# A fitted model's guesses for known or invented materials (not calculations)

amorphous Sb60B10Se30 (at.%) | ML-r2SCAN with HSE06's shift (remark: a learned potential made the glass; this method failed a lab check) | estimated optical band gap E_g from the Tauc plot 0.46 eV
amorphous Ge11As12Se31S46 | ML-r2SCAN with HSE06's shift (remark: a learned potential made the glass; this method failed a lab check) | estimated optical band gap E_g from the Tauc plot 2.02 eV
amorphous Ga12Ge23Te33Se32 | ML-r2SCAN with HSE06's shift (remark: a learned potential made the glass; this method failed a lab check) | estimated optical band gap E_g from the Tauc plot 0.85 eV
amorphous Ba0.55Si0.45O0.71N0.493 | ML-r2SCAN with HSE06's shift (remark: a learned potential made the glass; this method failed a lab check) | estimated optical band gap E_g from the Tauc plot 3.41 eV